NaZn₆Al₁₇O₃₂ [P-42m, no. 111], neutral O-site vacancy, oxygen-rich environment by ML-r²SCAN → formation energy 5.53 eV
Tl₂Li₂GeTe₄ [Fmm2, no. 42], neutral Li-site vacancy, lithium-rich environment by ML-r2SCAN+rVV10 → formation energy 2.20 eV
Ca2Ag3 [Cmce], neutral Ag vacancy, Ag-rich by ML-r²SCAN → formation energy 0.75 eV
FeF₃ (iron(III) fluoride) [Cmcm, no. 63], neutral Fe-site vacancy, iron-rich environment by ML-r²SCAN → formation energy 11.66 eV
Cr₅Si₃ [I4/mcm, no. 140], neutral Si-site vacancy, silicon-rich environment by ML-r²SCAN → formation energy 1.49 eV
Ra₅Ta₄O₁₅ [Cc, no. 9], neutral Ra-site vacancy, radium-rich environment by ML-r2SCAN+U → formation energy 8.92 eV
LaPd₂C [P6₂22, no. 180], neutral C-site vacancy, carbon-rich environment by ML-r²SCAN → formation energy 0.88 eV
Ba3Ag11 [Immm], neutral Ba vacancy, Ba-rich by ML-r²SCAN → formation energy 2.38 eV
Ga₂TeS₂ [I4₁md, no. 109], neutral Te-site vacancy, tellurium-rich environment by ML-r2SCAN+rVV10 → formation energy 2.46 eV
V2Sb3NO15 [P4/n], neutral O vacancy, O-rich by ML-r²SCAN → formation energy 1.14 eV
Co₆AlGe [P4/mmm, no. 123], neutral Ge-site vacancy, germanium-rich environment by ML-r²SCAN → formation energy 2.20 eV
Nb₃Ge₂ [P4/mbm, no. 127], neutral Nb-site vacancy, niobium-rich environment by ML-r²SCAN → formation energy 1.43 eV
Ba₂In₂O₅ (barium indate) [Pbca, no. 61], neutral O-site vacancy, oxygen-rich environment by ML-r²SCAN → formation energy 3.51 eV
Cu₂Pd [P-62m, no. 189], neutral Pd-site vacancy, palladium-rich environment by ML-r²SCAN → formation energy 1.39 eV
CoTi₂N₂ [I4/mmm, no. 139], neutral N-site vacancy, nitrogen-rich environment by ML-r²SCAN → formation energy 2.87 eV
AgHgO2 [C2/m], neutral O vacancy, O-rich by ML-r²SCAN → formation energy 1.11 eV
MgAuSb [F-43m, no. 216], neutral Mg-site vacancy, magnesium-rich environment by ML-r²SCAN → formation energy 1.23 eV
CaNi₃O₄ [Ama2, no. 40], neutral O-site vacancy, oxygen-rich environment by ML-r2SCAN+U → formation energy 3.70 eV
RhPt₂Ge [P6₃/mmc, no. 194], neutral Pt-site vacancy, platinum-rich environment by ML-r²SCAN → formation energy 0.60 eV
TiSeS [P-3m1, no. 164], neutral Se-site vacancy, selenium-rich environment by ML-r2SCAN+rVV10 → formation energy 1.99 eV
TiPdAu₃ [Cm, no. 8], neutral Au-site vacancy, gold-rich environment by ML-r²SCAN → formation energy 1.11 eV
Si5Ge4AsP3 [P321], neutral Ge vacancy, Ge-rich by ML-r²SCAN → formation energy 2.21 eV
Ca3B2WO9 [Cccm], neutral Ca vacancy, Ca-rich by ML-r²SCAN → formation energy 10.12 eV
PtSi₂ [Pnnm, no. 58], neutral Si-site vacancy, silicon-rich environment by ML-r²SCAN → formation energy 1.37 eV